Estimates, from a fitted model

# ML-estimated band gap energy [eV]; ML-estimated formation enthalpy [eV/at.]; ML-estimated modulus of elasticity [GPa]
Sc₀.₀₁Bi₀.₉₉I₃ (Cmcm) | 1.81, -0.40, 18.1
Nd₂Sn₂O₆.₃S₀.₇ | 3.24, -2.75, 185
Cu0.5Ge0.96Pb1.75S4O0.04 | 1.53, -0.50, 47.1
LiGdP₂S₆ | 2.98, -1.12, 44.4
InLaBa₂S₅ | 3.00, -2.00, 64
ZrAg3S4 | 1.76, -0.75, 42.2
CeRb₀.₀₆K₀.₉₄Se₄ | 1.53, -1.39, 39.4
Hf0.99Mn0.01S2 | 2.02, -1.76, 66
Cu₀.₁₈ZrSe₁.₉₄S₀.₀₆ | 0.66, -1.43, 72
CdF0.1Cl1.9 | 5.79, -1.39, 29.4
Hg₃H₄Se₂O₁₁ | 3.45, -0.80, 39.1
Ba₀.₂Cd₀.₈Ag₂SiSe₄ | 1.95, -0.52, 39.6
Sm4Te3O4 | 1.46, -2.84, 83
Mg2Al4H2O9 | 7.46, -3.00, 286
DyRb₂K₃Te₂S₂ | 2.69, -1.48, 25.5
KYbO2 | 4.47, -3.01, 128